Surrogate-model predictions

| Compound | Case | Theory | Result |
|---|---|---|---|
| HfO2 | Co(i) [+2], polar orthorhombic | estimated r2SCAN | migration barrier 2.63 eV |
| 4H-SiC | single S atom replacing C and a single Li interstitial side by side | estimated HSE06 | charge-conserving binding energy for S_C(+2) + Li_i(+1) → S_C–Li_i(+3) -0.82 eV |
| α-quartz SiO2 | 1NN complex of one N atom in an interstitial position with Lu substituting for Si | ML-predicted HSE06 | fixed-charge binding energy (q = 0) 2.09 eV |